Machine-learning estimates, not calculations

formula, symmetry, system, theory, remark, result
monoclinic HfO2, -, nearest-neighbour configuration of the O vacancy and an extra Ni atom between lattice sites, surrogate HSE06, -, reaction energy gain for v_O(+1) + Ni_i(0) → v_O–Ni_i(+1) 0.98 eV
4H-SiC, -, Al on Si's site next to interstitial F, surrogate HSE06, shallow levels aren't counted, E(0/-2) − E_VBM 1.59 eV
wurtzite GaN, P63mc, interstitial Na beside Fe on the Ga site, ML-predicted HSE06, -, binding energy associated with Fe_Ga(-1) + Na_i(+1) → Fe_Ga–Na_i(0) 0.79 eV
α-Al2O3, -, As on O's site next to In on Al's site, ML-predicted HSE06, shallow levels aren't counted, ε(+1/0) − E_V 2.72 eV
monoclinic ZrO2, -, B at a site normally held by Zr adjacent to substitutional Li on the Zr site, estimated HSE06, shallow levels aren't counted, position of the +2/+1 level above the VBM 0.64 eV
cubic GaAs, -, Se on the As sublattice next to Y occupying one Ga site, ML-estimated HSE06, -, pair binding energy (Se_As(+1) + Y_Ga(0) → Se_As–Y_Ga(+1)) 0.21 eV